# Output of a DFT surrogate for known or invented materials (not calculations)

| crystal | method | γ_int [J m-2] |
|---|---|---|
| Pd2Ga–H-terminated diamond(001) interface | ML-r2SCAN | 1.44 |
| ScNi2 on BP(001) | ML-r2SCAN | 0.68 |
| MgIr2–Si(110) interface | ML-r2SCAN | -0.63 |
| LaPb3–CdSe(000-1) interface | ML-r2SCAN | -0.85 |
| V2Ga5–diamond(001) interface | ML-r2SCAN | 4.01 |
| Bi–AlP(001) interface | ML-r2SCAN | 0.91 |
| TiNi on diamond(001) | ML-r2SCAN | 2.85 |
| LaSi–c-BN(001) interface | ML-r2SCAN | 3.00 |
| PtSn2 on c-BN(110) | ML-r2SCAN | 3.59 |
| Zr3Cu4Si2–diamond(110) interface | ML-r2SCAN | 3.43 |
| Pt2Si on GaN(10-10) | ML-r2SCAN | 1.25 |
| Bi on GaN(0001) | ML-r2SCAN | 1.40 |